Estimated by a model fitted to DFT

theta-Al2O3, 1NN complex of the Br_O substitutional defect with a single Sr atom replacing Al
functional: ML-HSE06
binding energy (positive if they attract) (Br_O(+2) + Sr_Al(+1) → Br_O–Sr_Al(+3)): 1.07 eV

monoclinic HfO2 in P21/c, P-on-O substitution and the N_O substitutional defect on neighbouring sites
functional: estimated HSE06
binding energy (positive if they attract) (between neutral defects): 2.38 eV